Machine-learning estimates, not calculations

formula; theory; remark; ideal work of separation (W_sep) [J/m2]
P4/mmm CoPt(100) on F-43m BN(110); ML-predicted r²SCAN+rVV10; this method failed a lab check: work of separation; 2.76
I4/mcm Mo5Ge3(110) on P3221 SiO2(01-11); ML-predicted r²SCAN+rVV10; this method failed a lab check: work of separation; 2.04